Surrogate-model predictions

R-3c LaCuO3(01-12) on Cmcm SnSe(010) by ML-predicted r2SCAN+rVV10 (remark: this method failed a lab check: work of separation) => work of interfacial separation 1.74 J/m2
F-43m AlP(111)A on Fm-3m Na2S(111) by ML-predicted r2SCAN+rVV10 => work of interfacial separation 0.69 J/m2
Ru (0001) on PbWO4 (001) by ML-predicted r2SCAN+rVV10 (remark: this method failed a lab check: a work of adhesion's change between two substrates) => work of separation (WoS) 1.25 J/m2
Pnma Ir3Si4(100) on Fm-3m MgO(100) by ML-predicted r2SCAN+rVV10 (remark: this method failed a lab check: work of separation) => work of interfacial separation 1.03 J/m2
Pm-3m MgPd(111) on Pm-3m VTc(110) by ML-predicted r2SCAN+rVV10 => work of interfacial separation 3.52 J/m2
film of Mg2Si (111) on hexagonal Si3N4 (0001) by ML-predicted r2SCAN+rVV10 => work of interfacial separation 2.66 J/m2
film of YPt3 (110) on Mg (10-11) by ML-predicted r2SCAN+rVV10 => work of interfacial separation 4 J/m2
film of TaRu (101) on Nd2O2Te (103) by ML-predicted r2SCAN+rVV10 (remark: this method failed a lab check: work of separation) => work of interfacial separation 1.88 J/m2